ML estimates for known or invented materials:

| crystal | symmetry | system | theory | remark | result |
|---|---|---|---|---|---|
| HfGe7O16 | Pmmm, No. 47 | neutral missing oxygen atom, O-rich | ML-HSE06 | - | formation energy E_f 4.72 eV |
| Zr3Ir contact on GaSb(001) | - | - | ML-r2SCAN with HSE06 band edges | this method failed a lab check | barrier height Φ_Bn 0.31 eV |
| Co6Fe5Si | Immm, No. 71 | - | ML-r²SCAN | - | electron-phonon resistivity at 300 K 5.4 micro-ohm cm |
| KNa4Ca4As4O16F | P1, No. 1 | iron-for-calcium substitution, growth conditions giving the lowest defect formation energy | ML-r2SCAN with HSE06 band edges | further charges may be stable | formation energy (E_F = E_g/2) 0.89 eV |
| a-Se54Ga22Al14Te10 | - | - | ML-r2SCAN with HSE06's shift | a learned potential made the glass; this method failed a lab check | predicted Tauc-plot optical bandgap 1.63 eV |
| SnGePdRuO8 | I4/m, No. 87 | temperature: 300 | ML-r²SCAN | - | Tr(κ_L)/3 of the isotopically pure material at room temperature (BTE, r2SCAN functional) 22.9 W m-1 K-1 |
| indium(III) nitride | P2_12_12_1, No. 19 | (001) slab | ML-r²SCAN | - | E_surf 1.55 J/m2 |
| a-Al0.31Si0.29P0.28B0.12O0.61N0.88 | - | - | ML-r2SCAN+rVV10 | a learned potential made the glass | ρ 2.89 g/cm^3 |